Approximate values: calculated results with some random noise added.

The entry for amorphous Ga1O0.91N0.39 on GaN (remark: a learned potential made the glass; this method failed a lab check: barrier for electrons) records the approximate r2SCAN with hybrid band edges conduction-edge offset (Ga1O0.91N0.39 minus GaN) as 0.0 eV.
The predicted φBn for Pm-3m VRh3(111) on I41/amd NbBO4(110) (remark: this method failed a lab check: a barrier's change between two metals on one substrate), using approximate r2SCAN+rVV10 with HSE06 band edges, is about 0.86 eV.
We report the approximate r2SCAN+rVV10 with HSE06 band edges φBn for BeTe(110) covered by LaCd(110) (remark: this method failed a lab check: a barrier's change between two metals on one substrate) as 0.87 eV.
With approximate r2SCAN with HSE06 band edges, the φBn for Au2Pb on AlGaN2(0001) (remark: this method failed its lab check) is 1.85 eV.
For a system consisting of Ni(001) on Zr-ended SrZrO3(101) (orthorhombic perovskite structure), the approximate r2SCAN+rVV10 with HSE06 band edges φBn is about 2.4 eV.
Density functional theory with approximate r2SCAN with HSE06 band edges puts the φBn for TiIr on InGaAs2(110) (remark: this method failed its lab check) at about -0.2 eV.
Checked the approximate r2SCAN+rVV10 with HSE06 band edges φBn for AlF3(01−12) with a Ni(001) overlayer and got 2.9 eV.
Within the approximate r2SCAN with HSE06 band edges approximation, the φBn for the CoSi2/diamond(111) contact (remark: this method failed its lab check) takes the value about 4.4 eV.
For the NiSb/diamond(110) contact (remark: this method failed its lab check), the approximate r2SCAN with HSE06 band edges φBn is about 4.2 eV.
In the approximate r2SCAN+rVV10 with HSE06 band edges description of BaCu2S2(100) covered by ScAl3(100) (remark: this method failed a lab check: a barrier's change between two metals on one substrate), the φBn is about 1.16 eV.
The approximate r2SCAN with HSE06 band edges data give the φBn for the Ni2B/4H-SiC(0001) contact (remark: this method failed its lab check) as about 1.0 eV.
Question: For the YGa2/c-BN(001) contact (remark: this method failed its lab check), what is the φBn in approximate r2SCAN with HSE06 band edges? Answer: about 2.85 eV.
